Estimated by a model fitted to DFT

Crystal & Symmetry & Case & Theory & Result \\
\hline
gallium nitride (GaN) & - & Ti–Ta defect pair (Ti$_{Ga}$–Ta$_{Ga}$) & estimated DFT-HSE06 & binding energy E$_{b}$ (positive if bound) for (Ta$_{Ga}$-Ti$_{Ga}$)$^{••}$ formed from Ta$_{Ga}^{•}$ + Ti$_{Ga}^{•}$ -0.11 eV \\
alpha-quartz silica & P3$_{2}$21 & Zn–C defect pair (Zn$_{Si}$–C$_{Si}$) & ML-DFT-HSE06 & binding energy E$_{b}$ (positive if bound) for neutral defects 1.32 eV \\
calcium fluoride (CaF$_{2}$) & Fm-3m & Sc–Ga defect pair (Sc$_{Ca}$–Ga$_{Ca}$) & ML-predicted DFT-HSE06 & binding energy E$_{b}$ (positive if bound) for neutral defects 1.9 eV \\
rutile titanium dioxide & P4$_{2}$/mnm & F–Cu defect pair (F$_{i}$–Cu$_{i}$) & surrogate DFT-HSE06 & binding energy E$_{b}$ (positive if bound) for E$_{F}$ = E$_{v}$ + E$_{g}$/2 0.32 eV \\
4H-SiC & P63mc & Cl on C's site next to interstitial Cr & ML-DFT-HSE06 & binding energy E$_{b}$ (positive if bound) for neutral defects 1.58 eV \\
gallium arsenide (GaAs) & - & O–F defect pair (O$_{As}$–F$_{As}$) & ML-estimated DFT-HSE06 & binding energy E$_{b}$ (positive if bound) for p-type limit, E$_{F}$ = E$_{v}$ 0.12 eV \\
β-silicon nitride & - & Be–C defect pair (Be$_{i}$–C$_{Si}$) & ML-predicted DFT-HSE06 & binding energy E$_{b}$ (positive if bound) for (C$_{Si}$-Be$_{i}$)′′′ formed from C$_{Si}$′′ + Be$_{i}$′ 3.82 eV \\
aluminum arsenide (AlAs) & - & Fe–Cl defect pair (Fe$_{i}$–Cl$_{As}$) & ML-estimated DFT-HSE06 & binding energy E$_{b}$ (positive if bound) for p-type limit, E$_{F}$ = E$_{v}$ -0.86 eV \\
cubic diamond (carbon) & - & vacancy–W defect pair (V$_{C}$–W$_{C}$) & ML-estimated DFT-HSE06 & binding energy E$_{b}$ (positive if bound) for (W$_{C}$-V$_{C}$)′′ formed from W$_{C}^{×}$ + V$_{C}$′′ 10.39 eV \\
alpha-quartz germanium dioxide & P3$_{1}$21 & Sn–Mg defect pair (Sn$_{Ge}$–Mg$_{Ge}$) & surrogate DFT-HSE06 & binding energy E$_{b}$ (positive if bound) for (Mg$_{Ge}$-Sn$_{Ge}$)$^{••}$ formed from Mg$_{Ge}^{••}$ + Sn$_{Ge}^{×}$ 0.5 eV \\
alpha-Al2O3 & R-3c & La on Al's site next to interstitial Ni & ML-estimated DFT-HSE06 & binding energy E$_{b}$ (positive if bound) for (La$_{Al}$-Ni$_{i}$)$^{•••}$ formed from La$_{Al}^{×}$ + Ni$_{i}^{•••}$ 0.56 eV \\
aluminum nitride (AlN) & - & Ga–Ca defect pair (Ga$_{N}$–Ca$_{Al}$) & ML-predicted DFT-HSE06 & binding energy E$_{b}$ (positive if bound) for neutral defects 2.39 eV \\
bixbyite In2O3 & Ia-3 & Be on In's site next to a vacancy of O & ML-predicted DFT-HSE06 & binding energy E$_{b}$ (positive if bound) for (Be$_{In}$-V$_{O}$)$^{••}$ formed from Be$_{In}^{×}$ + V$_{O}^{••}$ 1.12 eV \\
rhombohedral LaAlO3 & R-3c & Sr on Al's site next to Zr on La's site & surrogate DFT-HSE06 & binding energy E$_{b}$ (positive if bound) for E$_{F}$ = E$_{v}$ + E$_{g}$/2 0.62 eV \\
monoclinic hafnium oxide & - & Ca–Ag defect pair (Ca$_{Hf}$–Ag$_{Hf}$) & ML-estimated DFT-HSE06 & binding energy E$_{b}$ (positive if bound) for (Ag$_{Hf}$-Ca$_{Hf}$)′′′ formed from Ag$_{Hf}$′ + Ca$_{Hf}$′′ 0.29 eV \\
zinc-blende GaP & F-43m & In on Ga's site next to W on Ga's site & estimated DFT-HSE06 & binding energy E$_{b}$ (positive if bound) for neutral defects 0.07 eV \\
silicon (Si) & - & K–Pt defect pair (K$_{i}$–Pt$_{Si}$) & ML-DFT-HSE06 & binding energy E$_{b}$ (positive if bound) for E$_{F}$ = E$_{v}$ + E$_{g}$/2 0.34 eV \\
BN & F-43m, no. 216 & Zn incorporated on the B sublattice neighboring a N vacancy defect & estimated DFT-HSE06 & binding energy E$_{b}$ (positive if bound) for (Zn$_{B}$-V$_{N}$)$^{•}$ formed from Zn$_{B}^{×}$ + V$_{N}^{•}$ 3.5 eV \\
HZO (HfZrO$_{4}$) & Pc & vacancy–In defect pair (V$_{Zr}$–In$_{Zr}$), an ordered alloy & surrogate DFT-HSE06 & binding energy E$_{b}$ (positive if bound) for (In$_{Zr}$-V$_{Zr}$)′ formed from In$_{Zr}$′ + V$_{Zr}^{×}$ 0.42 eV \\
indium phosphide (InP) & - & vacancy–W defect pair (V$_{In}$–W$_{In}$) & ML-estimated DFT-HSE06 & binding energy E$_{b}$ (positive if bound) for (W$_{In}$-V$_{In}$)$^{×}$ formed from W$_{In}^{••}$ + V$_{In}$′′ 2.08 eV \\
cubic scandium oxide & - & La–In defect pair (La$_{Sc}$–In$_{Sc}$) & ML-DFT-HSE06 & binding energy E$_{b}$ (positive if bound) for (In$_{Sc}$-La$_{Sc}$)$^{•}$ formed from In$_{Sc}^{×}$ + La$_{Sc}^{•}$ 0.17 eV \\
rutile tin dioxide & - & Sn–Lu defect pair (Sn$_{O}$–Lu$_{Sn}$) & surrogate DFT-HSE06 & binding energy E$_{b}$ (positive if bound) for neutral defects 2.54 eV \\
wurtzite ZnO & P63mc & Sn on Zn's site next to interstitial F & ML-estimated DFT-HSE06 & binding energy E$_{b}$ (positive if bound) for (Sn$_{Zn}$-F$_{i}$)$^{•}$ formed from Sn$_{Zn}^{••}$ + F$_{i}$′ 1.2 eV \\
A-lanthanum oxide & - & vacancy–Li defect pair (V$_{O}$–Li$_{La}$) & surrogate DFT-HSE06 & binding energy E$_{b}$ (positive if bound) for (Li$_{La}$-V$_{O}$)′ formed from Li$_{La}$′′ + V$_{O}^{•}$ 0.61 eV \\